Estimated by a model fitted to DFT

| crystal | method | remark | result |
|---|---|---|---|
| orthorhombic OsP₂(101)/PbFCl-type CaHBr(001) interface | surrogate r2SCAN+rVV10 | - | ideal work of separation (W_sep) 0.24 J m⁻² |
| film of Ag(001) on tungsten carbide-type MoC(101̄1) | surrogate r2SCAN+rVV10 | this method has passed no lab check, and failed one on pairs that react | separation work 2.35 J m⁻² |
| α-Pt₂Si(101)/tetragonal CdGeAs₂(110) interface | surrogate r2SCAN+rVV10 | this method failed a lab check: work of separation | ideal work of separation (W_sep) 1.73 J m⁻² |
| monoclinic ZrTe₃(001)/orthorhombic CoAsS(010) interface | surrogate r2SCAN+rVV10 | this method failed a lab check: work of separation | ideal work of separation (W_sep) 0.43 J m⁻² |
| P6/mmm ZrB2(10-11) on P-3m1 MgO2H2(0001) | surrogate r2SCAN+rVV10 | this method failed a lab check: work of separation | ideal work of separation (W_sep) 0.68 J m⁻² |
| rhombohedral Al₂O₃(0001)/orthorhombic RuGa₂(001) interface | surrogate r2SCAN+rVV10 | - | ideal work of separation (W_sep) 1.52 J m⁻² |
| tetragonal SnO₂(101)/rhombohedral AgScO₂(0001) interface | surrogate r2SCAN+rVV10 | - | ideal work of separation (W_sep) 1.15 J m⁻² |
| cubic LaCd(110)/fcc Ag(111) interface | surrogate r2SCAN+rVV10 | - | ideal work of separation (W_sep) 1.96 J m⁻² |
| Cmcm Pd3Te2(010) on C2/c NdB3O6(10-1) | surrogate r2SCAN+rVV10 | this method failed a lab check: work of separation | ideal work of separation (W_sep) 0.56 J m⁻² |
| orthorhombic LaRh(010)/monoclinic Nb₆C₅(021) interface | surrogate r2SCAN+rVV10 | - | ideal work of separation (W_sep) 2.38 J m⁻² |
| orthorhombic CaBr₂(100)/orthorhombic BiF₃(100) interface | surrogate r2SCAN+rVV10 | - | ideal work of separation (W_sep) 0.78 J m⁻² |
| tetragonal NbPd₃(101)/rhombohedral InBO₃(101̄1) interface | surrogate r2SCAN+rVV10 | this method failed a lab check: work of separation | ideal work of separation (W_sep) 2.82 J m⁻² |
| cubic YSe(100)/cubic TaN(100) interface | surrogate r2SCAN+rVV10 | - | ideal work of separation (W_sep) 1.15 J m⁻² |
| P-3m1 Ag2F(01-11) on I41/amd Mo2N(001) | surrogate r2SCAN+rVV10 | - | ideal work of separation (W_sep) 2.37 J m⁻² |
| cubic Ta₃Al₂C(100)/rhombohedral AlF₃(011̄2) interface | surrogate r2SCAN+rVV10 | this method failed a lab check: work of separation | ideal work of separation (W_sep) 1.09 J m⁻² |
| cubic ZrIr₃(100)/hexagonal MoS₂(0001) interface | surrogate r2SCAN+rVV10 | this method failed a lab check: work of separation | ideal work of separation (W_sep) 2.01 J m⁻² |
| film of La(001) on orthorhombic perovskite-type NaTaO₃(010) | surrogate r2SCAN+rVV10 | this method failed a lab check: a work of adhesion's change between two substrates | separation work 1.17 J m⁻² |
| monoclinic SrAl₄O₇(001)/antifluorite Na₂O(110) interface | surrogate r2SCAN+rVV10 | - | ideal work of separation (W_sep) 1.51 J m⁻² |
| β-W(100)/vacancy-ordered double perovskite Cs₂ZrCl₆(100) interface | surrogate r2SCAN+rVV10 | this method failed a lab check: work of separation | ideal work of separation (W_sep) 0.44 J m⁻² |
| cubic TiRu(111)/tetragonal CuAl₂(101) interface | surrogate r2SCAN+rVV10 | - | ideal work of separation (W_sep) 4.54 J m⁻² |
| rhombohedral InBO₃(101̄1)/trigonal GaPO₄(101̄0) interface | surrogate r2SCAN+rVV10 | - | ideal work of separation (W_sep) 1.61 J m⁻² |
| L12 CuAu₃(111)/AuCu3-type TmIn₃(111) interface | surrogate r2SCAN+rVV10 | - | ideal work of separation (W_sep) 2.18 J m⁻² |
| orthorhombic PtGe₂(010)/B2 TbMg(100) interface | surrogate r2SCAN+rVV10 | - | ideal work of separation (W_sep) 2.98 J m⁻² |
| tetragonal Ta₂Ni(211)/tetragonal V₃B₂(110) interface | surrogate r2SCAN+rVV10 | - | ideal work of separation (W_sep) 6.24 J m⁻² |